Machine-learning estimates, not calculations

| Compound | Symmetry | Case | Method | Remark | Result |
|---|---|---|---|---|---|
| Si2N2O | Cmc21 | C on N's site next to Se on N's site | estimated HSE | shallow levels aren't counted | (0/2-) CTL above the VBM 5.56 eV |
| alpha-quartz GeO2 | P3121 | Cl on O's site next to La on Ge's site | surrogate HSE | shallow levels aren't counted | (2+/1+) CTL above the VBM 0.86 eV |
| InP | - | La–vacancy complex (LaIn–VIn) | ML-estimated HSE | shallow levels aren't counted | (2-/3-) CTL above the VBM 1.03 eV |
| GaN | - | Sc–Fe complex (Sc_Ga–Fe_i) | ML-HSE | shallow levels aren't counted | (2+/1+) CTL above the VBM 0.89 eV |
| 4H-SiC | P63mc | Ga on C's site next to S on C's site | ML-HSE | shallow levels aren't counted | (1+/0) CTL above the VBM 2.96 eV |
| cubic BAs | F-43m | Cd–Lu complex (CdB–LuB) | ML-predicted HSE | shallow levels aren't counted | (0/1-) CTL above the VBM 0.58 eV |
| GaP | - | vacancy–Cu complex (V_Ga–Cu_i) | ML-HSE | shallow levels aren't counted | (1+/0) CTL above the VBM 0.02 eV |
| h-BN | P63/mmc | Be–Y complex (BeB–YB) | ML-HSE | shallow levels aren't counted | (0/1-) CTL above the VBM 2.31 eV |